These calculated values have been blurred a little, so none is exact

Compound; Space group; System; Theory; Result
monoclinic zirconium(IV) oxide; No. 14; W_Zr; approximate HSE06; transition level above valence band (+1/0) 3.93 eV
quartz (silicon(IV) oxide); No. 154; (Al_Si + Cu_i) complex; approximate HSE06; transition level above valence band (+1/0) 2.55 eV
monoclinic hafnium(IV) oxide; No. 14; (C_O + Si_Hf) complex; approximate HSE06; transition level above valence band (+2/-2) 4.26 eV
hexagonal lanthanum sesquioxide; No. 164; (Sr_La + Va_O) complex; approximate HSE06; transition level above valence band (+1/0) 3.74 eV